Surrogate-model predictions

Formula, Symmetry, Case, Functional, Remark, Result
sapphire (Al2O3), -, (H_i–Be_Al) defect complex, ML-hybrid DFT (HSE06), -, "binding energy of the complex (EF = Ev + Eg/2, isolated defects minus complex) 1.23 eV"
zinc-blende SiGe, -, "(V_Si–H_Si) defect complex, alloy in an ordered configuration", ML-hybrid DFT (HSE06), -, "binding energy of the complex (EF = Ev + Eg/2, isolated defects minus complex) 0.5 eV"
hexagonal La2O3, -, (V_O–C_La) defect complex, ML-hybrid DFT (HSE06), -, "binding energy of the complex (neutral defects, isolated defects minus complex) 1.9 eV"
diamond cubic Si, -, (O_i–Co_i) defect complex, ML-estimated hybrid DFT (HSE06), -, "binding energy of the complex (neutral defects, isolated defects minus complex) 0.39 eV"
ferroelectric orthorhombic HfO2, -, (Cu_i–Lu_Hf) defect complex, ML-predicted hybrid DFT (HSE06), shallow levels aren't counted, ε(1+/0) − Ev 2.49 eV
2H-WSe2, P63/mmc, Hf on W's site next to Mo on W's site, estimated hybrid DFT (HSE06), -, "binding energy of the complex (Hf_W^{2-} + Mo_W^{0} -> (Hf_W-Mo_W)^{2-}, isolated defects minus complex) -0.14 eV"
CaF2, Fm-3m, N on F's site next to interstitial Be, ML-hybrid DFT (HSE06), -, "binding energy of the complex (N_F^{0} + Be_i^{2+} -> (N_F-Be_i)^{2+}, isolated defects minus complex) 0.97 eV"
beta-Ga2O3, C2/m, Ca on Ga's site next to Y on Ga's site, ML-estimated hybrid DFT (HSE06), shallow levels aren't counted, ε(1+/0) − Ev 0.55 eV